Estimates, from a fitted model

For each compound: ML-estimated band gap [eV]; ML-estimated average volume per atom [Å³]; ML-estimated melting point T_m [kelvins]; ML-estimated relative permittivity; ML-estimated Debye temperature θ_D [K]
CuEuSe2O6 (P21/c), 2.34 14.76 1000 9.5 270
Ba0.1Sr0.9ZrO3, 5.48 13.94 2800 37.6 540
Sr2ZnO2Cu1.9Co0.1S2, 2.46 15.82 1500 17.4 300
S0.03Pb0.97Te, 0.31 33.1 1200 389 170
Ba2HoSbSe5, 1.78 29.8 1400 25.2 200
FeCa(GeN2)2, 1.95 12.46 1600 13.7 510
BeGeAs2, 1.44 19.59 1400 11.9 410
cesium calcium iodide, 5.16 44.7 930 7.1 120
KSiNO, 5.53 13.78 1500 7.9 540
TiHg2Se2S2, 1.40 24.3 960 25.3 160
V2NiP1.84As0.16O10, 1.95 11.19 1400 8.5 550
Y3Al0.8In0.2S6, 2.91 22.7 1700 12.8 320
Ag6AsSe5Br, 1.04 23.4 850 14.6 150
Nb2Co2NiO9, 1.94 11.03 1800 14.4 490
CeFe4Si12, 0.15 13.65 1600 38.2 660
Pr3.68La0.32Se3O4, 1.85 20.3 1800 21.6 280
BaSr6Cd3Mo4O21, 2.86 13.83 1800 25.0 370
Y0.6Sc0.4N, 1.43 13.08 2800 63 670
BaPrAgS3, 2.45 25.2 1500 14.7 250
LiHf0.5W1.5O6, 4.07 11.38 1500 15.3 360
Na2BiO3, 1.88 13.81 1200 14.8 330
Cs5Mn4SbS12, 1.73 29.8 1000 8.8 180
Tl2GeSe3, 1.40 29.0 730 20.8 130
AgIn0.84Ga0.16S2 (I-42d), 2.01 23.7 1200 9.1 210